Predictions of a model fitted to DFT for materials that may not exist (not simulated directly)

- Ta3Mo2 in I4/mmm: ML-r2SCAN optical absorption per unit volume of a small spherical particle in water between 700 and 1350 nm 5.01 μm²/μm³
- Mg3AgAl in Pmmn: ML-r2SCAN rms electron group velocity at E_F 10.0 ×10⁵ m/s
- hexagonal Ti(0001) on PbFCl-type LaSF(001): ML-r²SCAN+rVV10 dipole-induced potential shift at the interface 0.39 eV
- ZnBeBPN4 in I-4: ML-r2SCAN ∂E_g/∂p 4 meV/GPa
- KTlRhPb2O3(PO4)3 in P21/m: ML-r²SCAN+U crystallographic density D_x 5.49 g/cm3
- Cu4H32I2O20P4Zn in P-1: ML-r²SCAN+rVV10 shifted to the HSE06 gap refractive index at 589 nm 1.66
- TlScS2 in C2/c: ML-r²SCAN+rVV10 valence-band separation E_v1 − E_v2 0.880 eV
- SrAl2Ga4 in Cmmm: ML-r2SCAN ⟨ε_2^inter⟩ (800–2500 nm) 47.4
- Ti6N5 in C2/m: ML-r²SCAN+rVV10 crystallographic density D_x 5.23 g/cm3
- La3Ir2Tb4 in C2/m: ML-r2SCAN (remark: probably metallic, and in good metals electrons carry most of the heat) theoretical minimum κ_L 0.340 W/m·K
- Pu2SbBr2 in P-3m1: ML-r2SCAN D(E_F) 0.61 per eV per atom
- Y2RhPIn in C2/m: ML-r2SCAN elastic constant C44 49.5 GPa
- Rb2USe4 in I4/mmm: ML-r²SCAN shifted to the HSE06 gap + spin-orbit coupling birefringence (λ = 589 nm) 0.38
- Ca6MnN5 in P63/mcm, temperature: 300 K: ML-r2SCAN median relaxation time of heat-carrying phonons 5.7 ps
- RbAlS2 in I-42d: ML-HSE06 bandgap calculated with spin–orbit coupling (SOC) 4.61 eV
- Pt2AgP in Cmcm: ML-r2SCAN imaginary part of the interband dielectric function at 2 eV 18.2
- La2MnSn2 in Immm: ML-r2SCAN D(E_F) 0.381 per eV per atom
- Mg2ZrBi3 in Cmmm: ML-r2SCAN elastic constant C11 84 GPa
- Ti5PdZn2 in I4/mmm: ML-r2SCAN cohesion energy 4.05 eV per atom
- La10Ge8N3 in R-3: ML-r2SCAN average elastic wave velocity v_m 2.84 km s⁻¹
- Nb2Co2AlSb in I-42d: ML-r2SCAN zero-point vibrational energy 41.3 meV/atom
- Ba2ScWO6 in P42/mnm: ML-r²SCAN+U electron effective mass along the c axis 0.80 mₑ
- Li3Al4Tl2Ag3Te8O4 in R-3m, at 300 K: ML-r²SCAN+rVV10 percentage contribution of tunneling to thermal conductivity 24.1
- HgSnBr6 in R-3: ML-r²SCAN+rVV10 magnetic moment 0.000 μ_B/atom